| compound | space group | system | functional | remark | transition level above valence band (+1/0) [eV] |
|---|---|---|---|---|---|
| HgCdO2 | R-3m | Cl on O's site | ML-r2SCAN with HSE06 band edges | further charges may be stable | 1.77 |
| Be5Zn7P8 | P-4m2 | Al on Be's site | ML-HSE | further charges may be stable | 1.40 |
| Zn₂BaSi₂O₇ | No. 63 | Ni dopant on a Zn site | ML-HSE | further charges may be stable | 1.03 |
| hafnium molybdate | No. 15 | Cl dopant on an O site | ML-r2SCAN with HSE06 band edges | further charges may be stable | 3.17 |
| RbBSe3 | P21/c | interstitial H | ML-r2SCAN+rVV10 with HSE06 band edges | further charges may be stable | 0.70 |
| Tl4MgCl6 | Im-3m | Tl vacancy | ML-r2SCAN+rVV10 with HSE06 band edges | further charges may be stable | 0.48 |
| molybdenum disulphide | No. 194 | F dopant on a S site | ML-DD-RSH-CAM | further charges may be stable | 0.56 |
| zinc metastannate | No. 161 | H interstitial | ML-r2SCAN with HSE06 band edges | further charges may be stable | 3.14 |
| copper(I) tetrachloroaluminate | No. 112 | Mg dopant on an Al site | ML-DD-RSH-CAM | further charges may be stable | 1.85 |
| calcium titanate | No. 194 | native O interstitial | ML-HSE | further charges may be stable | 0.80 |
| zirconium trisulfide | No. 11 | F dopant on a S site | ML-DD-RSH-CAM | further charges may be stable | 2.16 |
| bismuth selenite | No. 14 | H interstitial | ML-HSE | further charges may be stable | 2.88 |
| Si3Tc2Sn3As14 | P21 | interstitial As | ML-r2SCAN with HSE06 band edges | further charges may be stable | 0.60 |
| Sr2Zn2Se3S | P3m1 | Zn on Se's site | ML-DD-RSH-CAM | further charges may be stable | 2.18 |
| wakefieldite (yttrium orthovanadate) | - | Zr dopant on an Y site | ML-HSE | further charges may be stable | 3.67 |
| Sr₂TeF₂ | No. 139 | Te vacancy | ML-HSE | further charges may be stable | 2.25 |
| In₂BaO₄ | No. 14 | S dopant on an In site | ML-DD-RSH-CAM | further charges may be stable | 3.39 |
| HfRbF₅ | No. 64 | Ca dopant on a Rb site | ML-r2SCAN with HSE06 band edges | further charges may be stable | 7.82 |
| LiGa5S8 | F-43m | S on Ga's site | ML-r2SCAN with HSE06 band edges | further charges may be stable | 1.11 |
| NbO₅V | No. 85 | vanadium-on-Nb antisite | ML-HSE | further charges may be stable | 1.01 |
| KPt2Se3 | P-3m1 | Zr on Pt's site | ML-HSE | further charges may be stable | 1.00 |
| Ga₂ZnGeN₄ | No. 121 | Ga-on-Ge antisite | ML-DD-RSH-CAM | further charges may be stable | 0.23 |
| In₂BaSe₄ | No. 70 | Sn dopant on an In site | ML-r2SCAN+rVV10 with HSE06 band edges | further charges may be stable | 1.97 |
| cubic pyrochlore scandium pyrogermanate | - | native O interstitial | ML-r2SCAN with HSE06 band edges | further charges may be stable | 1.06 |
| ordered Hg₀.₅Zn₀.₅S | No. 33 | native S interstitial | ML-HSE | further charges may be stable | 0.62 |
| Zr₂HfCa₃N₆ | No. 12 | Mn dopant on a Zr site | ML-HSE | further charges may be stable | 0.08 |
| Ag₃As₂O₇ | No. 15 | native As interstitial | ML-HSE | further charges may be stable | 1.27 |
| Ge₄Se₉ | No. 29 | Br dopant on a Se site | ML-r2SCAN+rVV10 with HSE06 band edges | further charges may be stable | 1.22 |
| MoW₂MgN₆ | No. 160 | Re dopant on a Mo site | ML-r2SCAN with HSE06 band edges | further charges may be stable | 1.45 |
| lithium diselenide | No. 166 | Se vacancy | ML-r2SCAN with HSE06 band edges | further charges may be stable | 0.26 |
| GaLu₅Te₉ | No. 2 | Ni dopant on a Lu site | ML-DD-RSH-CAM | further charges may be stable | 0.01 |
| Ba₂GeSe₄ | No. 11 | native Se interstitial | ML-HSE | further charges may be stable | 0.38 |